Learned estimates of DFT results for materials that may not exist (not simulated directly)

spinel Hf3N4(100) slab, from the bulk band edges / ML-r²SCAN / ionisation energy 4.62 eV
Tl2HgGeS4 (I-42m), (001) surface, from the bulk band edges / ML-r²SCAN / ionisation energy 4.81 eV
CaMoO4(110) slab (I4_1/amd, No. 141), from the bulk band edges / ML-HSE06 / ionisation energy 9.02 eV
Ca3Ga2P4(010) slab (Pnnm, No. 58), from the bulk band edges / ML-HSE06 / ionisation energy 3.05 eV
BaCu2SnSe4(122) slab (Ama2, No. 40), from the bulk band edges / ML-r²SCAN / ionisation energy 4.62 eV
AgScV2Te4(001) slab (Pmna, No. 53), from the bulk band edges / ML-HSE06 / ionisation energy 4.91 eV
CdBe4O5(100) slab (I-4m2, No. 119), from the bulk band edges / ML-r²SCAN / ionisation energy 5.88 eV
NaSr2SbO(112) slab (P4/mmm, No. 123), from the bulk band edges / ML-HSE06 / ionisation energy 2.07 eV
ZnCo3MnFe6GeO16(10-1) slab (Cm, No. 8), from the bulk band edges / ML-r²SCAN+U / ionisation energy 5.14 eV
Cu2CdPbS4 (Pmn21), (110) surface, from the bulk band edges / ML-HSE06 / ionisation energy 5.56 eV
SrAgTeF(001) slab (P4/nmm, No. 129), from the bulk band edges / ML-HSE06 / ionisation energy 5.32 eV
Ca4Nb2O9(100) slab (P2_1/c, No. 14), from the bulk band edges / ML-r²SCAN+U / ionisation energy 5.93 eV